Estimates, from a fitted model

HfP is characterized by an ML-estimated volume per atom of 17.62 Å³ per atom.
Product: BaSrPF
ML-estimated average atomic volume: 26.8 Å³